Calculated results with some random noise added

zinc-blende GaAs, Cu on Ga's site next to S on As's site; approximate HSE06; E_C − ε(0/-1): 1.32 eV
bixbyite Y2O3, Ca at a site normally held by Y directly beside one Hf atom in place of a host Y atom; approximate HSE06; complex binding energy for total charge 0: 0.41 eV
HfZrO4 in Pc, Al_Hf-La_Hf pair, an ordered alloy; approximate HSE06 (remark: the host may rearrange around Al_Hf–La_Hf(+2); the host may rearrange around Al_Hf–La_Hf(+1)); +2/+1 thermodynamic level below the CBM: 5.19 eV
4H-SiC, Si vacancy; approximate HSE06 (remark: v_Si(+1) can rearrange into a lower defect; v_Si can rearrange into a lower defect; at or just beyond a band edge in HSE06); +1/0 level, VBM-referenced: 0.23 eV
hexagonal BN, complex of a Mg_B substitution and a missing nitrogen atom; approximate HSE06; pair binding energy at total charge +1: 3.94 eV
monoclinic HfO2, W on Hf's site next to a vacancy of O; approximate HSE06; -1/-2 thermodynamic level (from VBM): 5.12 eV
monoclinic ZrO2 in P21/c, Sc_Zr-Ti_Zr complex; approximate HSE06 (remark: the host may rearrange around Sc_Zr–Ti_Zr(+1)); transition level for +1/0 relative to the VBM: 0.74 eV
wurtzite ZnO in P63mc, F atom occupying an O site next to a H atom at an interstitial site; approximate HSE06; binding energy with pair and constituents neutral: -0.57 eV
bixbyite In2O3, complex of Sn at an In site and a Zn atom occupying an In site; approximate HSE06; +1/0 thermodynamic level (from VBM): 1.17 eV
InP in F-43m, Se migration by the vacancy mechanism, zinc-blende, on P's site, paired with a vacancy of P, charge 0; approximate r2SCAN; rate-limiting migration barrier (in all three dimensions): 1.84 eV
Si2N2O in Cmc21, extra H atom between lattice sites and F substituting for O on neighbouring sites; approximate HSE06; complex binding energy with E_F at the conduction band's bottom: -0.3 eV
silicon, nearest-neighbor pair of a Li_i interstitial and Zn on the Si site; approximate HSE06 (remark: at or just beyond a band edge in HSE06); distance of the +1/0 level below the conduction band: 1.09 eV
alpha-quartz SiO2 in P3221, first-neighbour pair formed by a single Ga atom replacing Si and one C atom in place of a host O atom; approximate HSE06 (remark: C_O–Ga_Si can rearrange into a lower defect); pair binding energy at total charge -1: -0.09 eV
alpha-GaN, nearest-neighbor pair of substitutional C on the N sublattice and an As atom occupying a N site; approximate HSE06; binding energy (positive if they attract) (As_N(+1) + C_N(+1) → As_N–C_N(+2)): 1.29 eV
θ-Al2O3 in C2/m, Si_Al-Si_Al pair; approximate HSE06; binding energy with pair and constituents neutral: 1.43 eV
ZnTe in F-43m, mobile interstitial H in the -1 charge state, zinc-blende; approximate HSE06; migration barrier (in all three dimensions): 0.95 eV